# Estimates from a network trained on simulations for real and hypothetical materials (not first-principles results)

amorphous Al₀.₄₅Hf₀.₂₂Si₀.₁₈Te₀.₁₅Ox
functional: ML-r2SCAN meta-GGA
remark: a learned potential made the glass
static dielectric constant: 10.4